Zr4CoRu3 (P4/mmm), (101) surface; ML-r²SCAN; adsorption energy of NH3 by r2SCAN -1.14 eV